Surrogate-model predictions

compound & symmetry & case & theory & remark & result \\
\hline
wurtzite gallium mononitride & No. 186 & zirconium-arsenic pair (Zr_Ga–As_N) & surrogate hybrid DFT (HSE06) & shallow levels aren't counted & (2+/+) defect level above the top of the valence band 0.03 eV \\
bixbyite scandium(III) oxide & - & lithium-tin pair (Li_i–Sn_Sc) & ML-hybrid DFT (HSE06) & shallow levels aren't counted & (0/2-) defect level above the top of the valence band 5.56 eV \\
4H-carborundum & No. 186 & niobium-carbon pair (Nb_C–C_Si) & ML-estimated hybrid DFT (HSE06) & shallow levels aren't counted & acceptor ionization energy (0/-) 2.85 eV \\
alpha-quartz silicon(IV) oxide & No. 154 & iron-tin pair (Fe_i–Sn_Si) & ML-predicted hybrid DFT (HSE06) & shallow levels aren't counted & (+/0) defect level above the top of the valence band 3.72 eV \\
cubic magnesium monoxide & No. 225 & gallium-carbon pair (Ga_Mg–C_O) & ML-estimated hybrid DFT (HSE06) & shallow levels aren't counted & (3+/+) defect level above the top of the valence band 1.8 eV \\
monoclinic ordered Hf0.5Zr0.5O2 & No. 7 & yttrium-arsenic pair (Y_Hf–As_O), ordered alloy phase & ML-estimated hybrid DFT (HSE06) & shallow levels aren't counted & (6+/4+) defect level above the top of the valence band 1.23 eV \\
monoclinic zirconium oxide & - & sulfur-gallium pair (S_O–Ga_O) & surrogate hybrid DFT (HSE06) & shallow levels aren't counted & (-/2-) defect level above the top of the valence band 4.32 eV \\
hexagonal La2O3 & P-3m1 & Mn on La's site next to Sn on La's site & estimated hybrid DFT (HSE06) & shallow levels aren't counted & (3-/5-) defect level above the top of the valence band 5.05 eV \\